Calculated results with some random noise added

In2O3, interstitial Mn in the +3 charge state, bixbyite, unpaired electrons: 4 by approximate r2SCAN (remark: r2SCAN's barrier changed by +0.40 eV from the smaller supercell to the larger, so it may not be converged in the cell's size) => hopping barrier for long-range diffusion (in all three dimensions) 0.56 eV
diamond, complex of P substituting for C and a H_i interstitial by approximate HSE06 => complex binding energy for total charge +1 -0.64 eV